Approximate values: calculated results with some random noise added.

Question: For the F–N complex (F(O)–N(O)) in c-indium(III) oxide, what is the minimum energy found with respect to the nearest pair for charge 0 and defect–defect distance 4.33 Å in approximate DFT (r2SCAN)? Answer: about 0.14 eV.
System: the Al–F complex (Al(Mg)–F(O)) in B1 magnesia; functional: approximate DFT (r2SCAN); minimum energy found with respect to the nearest pair for charge +2 and defect–defect distance 4.7 Å: about -0.29 eV.
For the N–Si complex (N(O)–Si(Zn)) in wurtzite zinc(II) oxide (P6_3mc), approximate DFT (r2SCAN) gives the minimum energy found with respect to the nearest pair for charge +1 and defect–defect distance 3.79 Å as about 0.62 eV.
In the approximate DFT (r2SCAN) description of the F–Li complex (F(O)–Li(Ga)) in β-gallium(III) oxide (C2/m), the minimum energy found with respect to the nearest pair for charge -1 and defect–defect distance 3.3 Å is about 1.13 eV.
This section concerns the As–Ti complex (As(Si)–Ti(Si)) in 4H-silicon carbide (P6_3mc), whose minimum energy found with respect to the nearest pair for charge +1 and defect–defect distance 4.36 Å in approximate DFT (r2SCAN) is -0.11 eV.
The approximate DFT (r2SCAN) functional places the minimum energy found with respect to the nearest pair for charge 0 and defect–defect distance 4.82 Å for the F–Y complex (F(O)–Y(Zr)) in HZO (HfZrO4) (Pc, an ordered alloy) at 0.31 eV.
Next is the Be–Si complex (Be(B)–Si(B)) in c-boron arsenide, where approximate DFT (r2SCAN) puts the minimum energy found with respect to the nearest pair for charge 0 and defect–defect distance 4.78 Å at about 0.1 eV.
The minimum energy found with respect to the nearest pair for charge +1 and defect–defect distance 4.5 Å for C on Ga's site next to In on Ga's site in wurtzite GaN (P63mc), according to approximate DFT (r2SCAN), is about 0.33 eV.
Question: For the Al–S complex (Al(Zn)–S(O)) in B4 zinc(II) oxide, what is the minimum energy found with respect to the nearest pair for charge +1 and defect–defect distance 3.23 Å in approximate DFT (r2SCAN)? Answer: about -0.31 eV.
For a system consisting of the C–P complex (C(Ga)–P(N)) in wurtzite gallium(III) nitride (P6_3mc) (remark: C_Ga–P_N(+1) can rearrange into a lower defect; C_Ga–P_N can rearrange into a lower defect), the approximate DFT (r2SCAN) minimum energy found with respect to the nearest pair for charge +1 and defect–defect distance 3.74 Å is 1.73 eV.
We report the approximate DFT (r2SCAN) minimum energy found with respect to the nearest pair for charge +2 and defect–defect distance 5.08 Å for the Mo–Zn complex (Mo(In)–Zn(In)) in bixbyite indium(III) oxide as 0.54 eV.
Modelling the F–Ge complex (F(O)–Ge(Y)) in cubic yttria with approximate DFT (r2SCAN), one finds that the minimum energy found with respect to the nearest pair for charge +2 and defect–defect distance 5.23 Å is 0.28 eV.
The short answer is that the approximate DFT (r2SCAN) minimum energy found with respect to the nearest pair for charge 0 and defect–defect distance 3.73 Å for F on N's site next to Li on Ga's site in wurtzite GaN (P63mc) is about 1.39 eV.
The approximate DFT (r2SCAN) result for the minimum energy found with respect to the nearest pair for charge -2 and defect–defect distance 4.36 Å of In on Hf's site next to N on O's site in monoclinic HfO2 (P21/c) is about 0.2 eV.
At the approximate DFT (r2SCAN) level, the minimum energy found with respect to the nearest pair for charge -1 and defect–defect distance 3.11 Å for the C–Hf complex (C(N)–Hf(Si)) in β-silicon nitride (P6_3/m) is about -1.08 eV.
